Estimates, from a fitted model

# ML-estimated point of fusion [K]
Si2Sb2O7: 1137
ZrB: 2499
CaPb: 1266
FePd$_2$: 1575
aluminum monotelluride (AlTe): 1198
MnCo: 1772
Cs$_8$HgI$_{16}$La$_2$: 819
CoCsI$_3$: 791